# Surrogate-model predictions for possibly hypothetical materials (not simulated directly)

ML-r2SCAN+rVV10 shifted to the HSE06 gap run on C2H4Cl2Pt (space group P-1) finished: direct absorption at 589 nm = 0.0 per μm
ML-r2SCAN shifted to the HSE06 gap run on AlHgRbF6 (space group Imma) finished: direct absorption at 589 nm = 0.0 per μm
ML-r2SCAN shifted to the HSE06 gap run on Sc2Se2S (space group Cmcm) finished: direct absorption at 589 nm = 1.8 per μm
ML-r2SCAN+rVV10 shifted to the HSE06 gap run on Y2GeS5 (space group R-3c) finished: direct absorption at 589 nm = 2.0 per μm
ML-r2SCAN shifted to the HSE06 gap run on Pd3Ti3Sb4 (space group I-43d) finished: direct absorption at 589 nm = 78.6 per μm
ML-r2SCAN+rVV10 shifted to the HSE06 gap run on C14H14Ga8NiSe2 (space group P21/c) finished: direct absorption at 589 nm = 0.0 per μm
ML-r2SCAN shifted to the HSE06 gap run on InCaAsO (space group P63mc) finished: direct absorption at 589 nm = 2.5 per μm
ML-r2SCAN+rVV10 shifted to the HSE06 gap run on C20H6F10N2 (space group P-1) finished: direct absorption at 589 nm = 0.0 per μm
ML-r2SCAN shifted to the HSE06 gap run on Ga4SrRaO8 (space group Imm2) finished: direct absorption at 589 nm = 0.0 per μm
ML-r2SCAN+rVV10 shifted to the HSE06 gap run on Tl3Sr3Ge2BrCl12 (space group R3m) finished: direct absorption at 589 nm = 0.0 per μm
ML-r2SCAN+rVV10 shifted to the HSE06 gap run on Ca4GeTe2 (space group I-42d) finished: direct absorption at 589 nm = 8.9 per μm
ML-r2SCAN shifted to the HSE06 gap run on CaCu2SiSe3S (space group Cm) finished: direct absorption at 589 nm = 0.1 per μm
ML-r2SCAN+rVV10 shifted to the HSE06 gap run on Rb2ZnPH (space group P21/m) finished: direct absorption at 589 nm = 0.0 per μm
ML-r2SCAN shifted to the HSE06 gap run on K5Na7Lu7SbS7O12 (space group Pcca) finished: direct absorption at 589 nm = 0.0 per μm
ML-r2SCAN shifted to the HSE06 gap run on LaTaO6Te (space group P-1) finished: direct absorption at 589 nm = 0.0 per μm
ML-r2SCAN+rVV10 shifted to the HSE06 gap run on Na3Sb2Br6Cl3 (space group P-3m1) finished: direct absorption at 589 nm = 0.0 per μm
ML-r2SCAN+rVV10 shifted to the HSE06 gap run on AlHgSeBr (space group P3m1) finished: direct absorption at 589 nm = 0.0 per μm
ML-r2SCAN+U shifted to the HSE06 gap run on Lu3ZnCu2F15 (space group Fmm2) finished: direct absorption at 589 nm = 0.0 per μm
ML-r2SCAN+rVV10 shifted to the HSE06 gap run on C6H5Br3Se (space group C2/c) finished: direct absorption at 589 nm = 0.1 per μm
ML-r2SCAN shifted to the HSE06 gap run on Mg2Rb3H7 (space group I4/mmm) finished: direct absorption at 589 nm = 0.0 per μm
ML-r2SCAN+U shifted to the HSE06 gap run on Tl3Sb(PO4)2 (space group Pccm) finished: direct absorption at 589 nm = 0.0 per μm
ML-r2SCAN shifted to the HSE06 gap run on Li3InP2 (space group P-3m1) finished: direct absorption at 589 nm = 2.4 per μm
ML-r2SCAN shifted to the HSE06 gap run on TlInB2O6 (space group R-3) finished: direct absorption at 589 nm = 0.0 per μm
ML-r2SCAN shifted to the HSE06 gap + spin-orbit coupling run on TaRbI3Cl3 (space group P-1) finished: direct absorption at 589 nm = 6.6 per μm
ML-r2SCAN shifted to the HSE06 gap run on LiGaSe2O6 (space group I-42d) finished: direct absorption at 589 nm = 0.0 per μm
ML-r2SCAN+rVV10 shifted to the HSE06 gap run on Sr4Ba7Te7O4 (space group P-6m2) finished: direct absorption at 589 nm = 0.1 per μm
ML-r2SCAN+rVV10 shifted to the HSE06 gap run on barium zinc fluoride (BaZnF4) (space group P4/nmm) finished: direct absorption at 589 nm = 0.0 per μm
ML-r2SCAN+rVV10 shifted to the HSE06 gap run on VNb2K6Cs3Te6S6 (space group Fmm2) finished: direct absorption at 589 nm = 8.3 per μm
ML-r2SCAN shifted to the HSE06 gap run on CaBaF4 (space group Cmcm) finished: direct absorption at 589 nm = 0.0 per μm
ML-r2SCAN+rVV10 shifted to the HSE06 gap run on PaRbI5 (space group C2/c) finished: direct absorption at 589 nm = 0.0 per μm
ML-r2SCAN shifted to the HSE06 gap run on Mg2CaSr3Ba2Si4O16 (space group P3m1) finished: direct absorption at 589 nm = 0.0 per μm
ML-r2SCAN shifted to the HSE06 gap run on boron sulfide (B2S3) (space group Imm2) finished: direct absorption at 589 nm = 0.0 per μm